cubic MgRh2O4 (111) with a WC-type MoP (0001) overlayer
functional: ML-r2SCAN+rVV10
interfacial dipole energy: 1.65 eV

orthorhombic GeSe (001) with an antiperovskite Na3OCl (110) overlayer
functional: ML-r2SCAN+rVV10
interfacial dipole energy: -2.19 eV

tetragonal LiOH (001) with a matlockite-type PbBrF (001) overlayer
functional: ML-r2SCAN+rVV10
interfacial dipole energy: 0.12 eV

Pm-3m SrTiO3(110) on R-3 BaSnF6(10-10)
functional: ML-r2SCAN+rVV10
interfacial dipole energy: 0.18 eV

tetragonal HfO2 (100) with a cubic CaSe (100) overlayer
functional: ML-r2SCAN+rVV10
interfacial dipole energy: 0.44 eV

rhombohedral LaCuO2 (11-20) with a hexagonal AuSn (10-10) overlayer
functional: ML-r2SCAN+rVV10
interfacial dipole energy: 1.75 eV

rhombohedral InGaZnO4 (11-20) with an α-Ti3SiC2 (0001) overlayer
functional: ML-r2SCAN+rVV10
interfacial dipole energy: 0.92 eV

P63/mmc MoTe2(0001) on Cccm SrGa2Te4(010)
functional: ML-r2SCAN+rVV10
interfacial dipole energy: 0.26 eV

tetragonal NiSi3P4 (102) with a monoclinic InGa3N4 (010) [wurtzite (11-20)] overlayer
functional: ML-r2SCAN+rVV10
interfacial dipole energy: -0.89 eV

I-42d ZnSnAs2(101) on P42/nmc HfO2(001), fit 2
functional: ML-r2SCAN+rVV10
interfacial dipole energy: 0.07 eV

rhombohedral In6WO12 (12-3-1) with a rhombohedral RbDyS2 (10-14) overlayer
functional: ML-r2SCAN+rVV10
interfacial dipole energy: -0.71 eV

rhombohedral Al4C3 (0001) with a cubic Fe (100) overlayer
functional: ML-r2SCAN+rVV10
interfacial dipole energy: 0.78 eV